formula  symmetry  case  theory  remark  result
orthorhombic Th2PdAl3  Fmmm, #69  (102) slab  ML-r2SCAN+rVV10  -  surface energy 1.52 J/m2
K3LaSb2O6  P-3m1  -  ML-r2SCAN meta-GGA  -  hole mass 1.71 m_e
cubic RaPd3S4  Pm-3n, #223  neutral Pd monovacancy, Pd-rich  ML-r2SCAN+rVV10  -  defect formation energy 2.05 eV
CsMgVBr6  P312  -  ML-r2SCAN+U+rVV10  -  hole mass 7.8 m_e
GaAs0.25Sb0.75/ZnSe0.875Te0.125 heterojunction grown on In0.962Ga0.038P(001)  -  -  ML-HSE06 + SOC  this method failed a lab check  hole barrier from the first layer into the second 1.28 eV
AlIn3Si4Pt4  Pnma  -  ML-r2SCAN meta-GGA  -  mean linear thermal expansion at 300 K 10.3 ppm/K
orthorhombic Er3IrTe2  Pmma, #51  -  ML-r2SCAN meta-GGA  4f levels left out  predicted band gap 0.00 eV
La6NbO12  Pmmn  -  ML-r2SCAN meta-GGA  -  plasma frequency 0.65 eV